## tetragonal CoZn3 intermetallic (P42/mnm, No. 136), paired Zn-on-Co and Co-on-Zn antisites, charge: 0
ML-r²SCAN results
energy required to interchange two atoms on nearby lattice sites: 0.8 eV